- Ti<sub>6</sub>NiAl<sub>2</sub> (P-62m, hexagonal): ML-DFT (r2SCAN) ω<sub>p</sub> 2.6 eV
- RhInSb<sub>2</sub> (Immm, orthorhombic), (101) face: ML-RPBE CO adsorption energy (RPBE) -1.0 eV
- amorphous W37B29Sn24Te10 oxide: ML-r²SCAN+rVV10 (remark: a learned potential made the glass) material density 5.1 g/cc
- Pt<sub>4</sub>Ga<sub>7</sub> (P-43m, cubic): ML-DFT (r2SCAN) (remark: without LO-TO splitting) highest phonon wavenumber at q = 0 (without LO–TO splitting) 200 cm-1
- Dy2HgS4 (Fd-3m): ML-r²SCAN+rVV10 hole effective mass m<sub>p</sub>* 0.9 m₀
- SrFe<sub>5</sub>Si<sub>3</sub>Ir<sub>3</sub> (Cmmm, orthorhombic): ML-DFT (r2SCAN) ω<sub>p</sub> 2.7 eV
- P63mc CuI(11-20) on Pm-3m CsHgF3(100): ML-r²SCAN+rVV10 with HSE06 band edges valence-band edge of CuI above that of CsHgF<sub>3</sub> 1.5 eV
- Fm-3m ScB<sub>12</sub>(111)/Pbca PdSe<sub>2</sub>(001) interface: ML-r²SCAN+rVV10 (remark: this method failed a lab check) W<sub>sep</sub> 1.3 J m⁻²